Surrogate-model predictions

Crystal & Method & Remark & Work of separation [J/m²] \\
\hline
hexagonal MgB$_{2}$(0001) grown on orthorhombic BaI$_{2}$(100) & estimated r2SCAN+rVV10 & this method failed a lab check: work of separation & 0.52 \\
cubic YSe(100) grown on half-Heusler VFeSb(100) & estimated r2SCAN+rVV10 & this method failed a lab check: work of separation & 2.2 \\